Surrogate-model predictions

crystal & method & remark & separation work [J m⁻²] \\
\hline
P-62m Yb3Si5(10-11) on C2/m As2Te3(201) & estimated r2SCAN+rVV10 & this method failed a lab check: work of separation & 1.15 \\
RhTe(10-10) [P6_3/mmc]/Pt2Ge(10-11) [P-62m] junction & estimated r2SCAN+rVV10 & - & 1.57 \\
Zr5Si3(10-10) [P6_3/mcm]/Ga2Te5(101) [I4/m] junction & estimated r2SCAN+rVV10 & this method failed a lab check: work of separation & 2.64 \\
Be(0001) [P6_3/mmc]/CsS(010) [Immm] junction & estimated r2SCAN+rVV10 & this method failed a lab check: work of separation & 0.81 \\
P-6m2 MoC(11-20) on P4/mmm BaNb4O6(001) & estimated r2SCAN+rVV10 & - & 1.94 \\
TbHg(100) [Pm-3m]/Cr5B3(001) [I4/mcm] junction & estimated r2SCAN+rVV10 & - & 4.01 \\
Pmmn Ag3Sn(001) on R-3m RbHoO2(0001) & estimated r2SCAN+rVV10 & this method failed a lab check: work of separation & 0.4 \\
I4/mcm Mo5Si3(100) on C2/m NbSb2(10-1) & estimated r2SCAN+rVV10 & - & 2.53 \\
Pd(110) [Fm-3m]/Zn2V2O7(021) [C2/m] junction & estimated r2SCAN+rVV10 & this method failed a lab check: work of separation & 1.23 \\
Hf3AlN(010) [Cmcm]/LaTaO4(100) [P2_1/c] junction & estimated r2SCAN+rVV10 & this method failed a lab check: work of separation & 1.68 \\
Im-3m Na(111) on Pnma GeSe(100) & estimated r2SCAN+rVV10 & this method failed a lab check: work of separation & 0.67 \\
HfB2(11-20) [P6/mmm]/Ta2C(10-10) [P-3m1] junction & estimated r2SCAN+rVV10 & - & 5.13 \\
P21/m TaSe3(10-1) on P63/mmc AuSn(10-11) & estimated r2SCAN+rVV10 & - & 0.5 \\
AcH2(110) [Fm-3m]/CsPbBr3(010) [Pnma] junction & estimated r2SCAN+rVV10 & this method failed a lab check: work of separation & 1.3 \\
TiTe2(0001) [P-3m1]/RbTmO2(10-11) [R-3m] junction & estimated r2SCAN+rVV10 & this method failed a lab check: work of separation & 0.33 \\
BaWO4(001) [I4_1/a]/ZnGa2O4(100) [Fd-3m] junction & estimated r2SCAN+rVV10 & - & 1.63 \\
Ti2GaC(0001) [P6_3/mmc]/TaAs(101) [I4_1md] junction & estimated r2SCAN+rVV10 & - & 3.98 \\
Pt(110) [Fm-3m]/AlInP2(100) [P-4m2] [zincblende (110)] junction & estimated r2SCAN+rVV10 & this method failed a lab check: work of separation & 3.31 \\
ErMg(111) [Pm-3m]/Co(111) [Fm-3m] junction & estimated r2SCAN+rVV10 & - & 3.2 \\
Nb5B6(010) [Cmmm]/Ir(100) [Fm-3m] junction & estimated r2SCAN+rVV10 & - & 6.05 \\
Cmcm LaRh(001) on P63/mcm Hf5Ge3(10-10) & estimated r2SCAN+rVV10 & - & 2.99 \\
Cu2SnTe3(010) [Imm2]/SiSe2(010) [Ibam] junction & estimated r2SCAN+rVV10 & this method failed a lab check: work of separation & 0.19 \\
Pd16S7(110) [I-43m]/Ti3Ge(110) [I-4] junction & estimated r2SCAN+rVV10 & - & 3.74 \\
Cmcm Zr3AlN(021) on P-6m2 NbN(10-11) & estimated r2SCAN+rVV10 & - & 3.7 \\